Task: estimate the ML-DD-r2SCANH with spin-orbit coupling result for Ba2CuH5 in Ama2.
Answer: estimated band gap 3.0 eV

Q: What does ML-r2SCAN give for Ba5Sr2CaAs3H7 in P2/m?
A: The formation energy is -0.9 eV/atom.

Task: estimate the ML-r2SCAN+rVV10 result for Cr2WSe5 in P312.
Answer: plasma frequency 0.7 eV

Task: estimate the ML-r2SCAN result for glassy La₁₈.₂Si₁₄Ta₃.₆O₆₄.₂ (remark: a learned potential made the glass).
Answer: estimated gap with tail states 4.4 eV

Task: estimate the ML-r2SCAN+rVV10 result for a (031) slab of SrZn3S4 in Pnna.
Answer: ionization potential 5.6 eV

Q: What does ML-r2SCAN give for Na2SnO3 in C2/c?
A: The static dielectric constant is 9.

Q: What does ML-r2SCAN+rVV10 give for Se0.61S0.21Sr0.18 glass (remark: a learned potential made the glass)?
A: The Young's modulus is 19 GPa.

Task: estimate the ML-r2SCAN result for the Rh host with H solute at T = 650 K.
Answer: free energy of segregation to grain boundaries -0.4 eV

Q: What does ML-r2SCAN+rVV10 with HSE06 band edges give for the Sr(001)–NaF(110) interface?
A: The electron barrier is 1.2 eV.

Q: What does ML-r2SCAN give for Sb5TeRu6S12 in P-4?
A: The shear modulus is 65 GPa.

Q: What does ML-HSE06 + SOC give for the AlAsP (P fraction 0.1875)/AlGaAs (Al fraction 0.25) heterojunction, pseudomorphic on GaAs0.3125P0.6875(001) (remark: this method failed a lab check)?
A: The hole barrier from the first layer into the second is -0.6 eV.

Task: estimate the ML-r2SCANh result for Ga7O8 in P-1.
Answer: formation energy -1.8 eV/atom